{"compound": "Ba3La3Zn6NiAu", "space_group": "C2/m", "method": "ML-r²SCAN", "formation energy with spin-orbit coupling [eV/atom]": -0.3}
{"compound": "BaMnN3", "space_group": "Cmcm", "method": "ML-r²SCAN", "Curie Weiss temperature [K]": -128}
{"compound": "Ba2YGaS5", "space_group": "Cmc21", "system": "(100) surface", "method": "ML-r²SCAN", "filled surface states above valence top [eV]": 0.31}
{"compound": "Lu6ZrSc2Cd7B6O30", "space_group": "Cm", "system": "at 300 K", "method": "ML-r²SCAN", "lattice thermal conductivity [W/(m K)]": 3.2}
{"compound": "LiIr", "space_group": "P63/mmc", "system": "neutral Ir vacancy, Ir-rich", "method": "ML-r²SCAN", "change of net moment [μB]": 0.0}
{"compound": "Ti2Pt2C", "space_group": "R-3m", "method": "ML-r²SCAN", "rms Fermi velocity [×10⁵ m/s]": 4.7}
{"compound": "Y2Ir3ZnGa4", "space_group": "P-4m2", "method": "ML-r²SCAN", "least unscreened plasma energy over polarisations [eV]": 2.9}
{"compound": "Ca3Os4Si4", "space_group": "I4/mmm", "method": "ML-r²SCAN", "magnetisation [T]": 0.02}
{"compound": "WNi9Ag2", "space_group": "P4/mmm", "method": "ML-r²SCAN", "interband ε2 (2 eV)": 26}
{"compound": "Al0.5625Ga0.4375As/Ge on InP(001)", "method": "ML-HSE06+SOC", "estimated first layer's gap [eV]": 1.5}
{"compound": "Y2CoAl4Au2", "space_group": "I4/mmm", "method": "ML-r²SCAN", "elastic constant (C33) [GPa]": 174}
{"compound": "TiFe4NiO8", "space_group": "Cc", "method": "ML-r²SCAN", "largest atomic moment [μB]": 3.8}